The following values are all machine-learning estimates of the named functional's results, rather than calculations or measurements. Some random noise has been added.

For the segregation energy (minimum dopant energy over interface sites minus its energy within the semiconductor) of the PtIn2/Si(001) interface with Se on a host lattice site (remark: an idealized interface), ML-estimated r2SCAN yields -1.9 eV.
The short answer is that the ML-estimated r2SCAN minimum segregation energy (interface minus semiconductor interior, at the most favourable site) for an interstitial N atom at the buried interface of CaGe-covered Ge(001) (remark: an idealized interface) is -3.16 eV.
Next is a single Be atom replacing Si at the SiGe(001) face beneath a layer of RuO2 (rutile type) (remark: an idealized interface), where ML-estimated r2SCAN puts the interface segregation energy (lowest-energy interface site minus semiconductor bulk site) at -0.58 eV.
With exchange and correlation described by ML-estimated r2SCAN, the interface segregation energy for an extra W atom between lattice sites sitting between the YIn film and the Si(111) surface (remark: an idealized interface) is -0.91 eV.
Density functional theory with ML-estimated r2SCAN puts the solute segregation energy (energy with the dopant at its preferred interface site less that with it in the semiconductor) for one C atom in an interstitial position at the buried interface of NbCrN-covered Si(001) (remark: an idealized interface) at -2.93 eV.
As for a single Sb atom replacing Ge at an interface site in the Sr/Ge(111) stack (remark: an idealized interface), the energy of segregation (dopant at the optimal interface site minus dopant in the semiconductor) with ML-estimated r2SCAN comes out at -1.20 eV.
In ML-estimated r2SCAN, the best-site segregation energy (interface minus semiconductor interior) associated with substitutional Al on the Si site at the buried interface of amorphous Hf0.6Mg0.4O1.6-covered Si(001) (remark: an idealized interface; a learned potential made the glass) is -0.5 eV.
